| Formula | Space group | Theory | Interband ε_2 at 5 eV |
|---|---|---|---|
| Pb4CuSb3O12 | Im-3m | ML-r2SCAN | 3.26 |
| Ca2Ir4Si3Sb | P-4m2 | ML-r2SCAN | 6.79 |
| Y2MnIr3 | P63/mmc | ML-r2SCAN | 8.00 |
| Hf2TiRu3 | P4/mmm | ML-r2SCAN | 14.6 |
| La₃Rh₂Si₇ | R-3m, rhombohedral | ML-r2SCAN | 9.9 |
| Ba₄Sr₂NiSn₆Pd₂ | I4mm, tetragonal | ML-r2SCAN | 5.58 |
| La₄Hf₅GeAs₄P₂ | I-42d, tetragonal | ML-r2SCAN | 9.9 |
| CuSi16Os15Pd3 | R3 | ML-r2SCAN | 12.6 |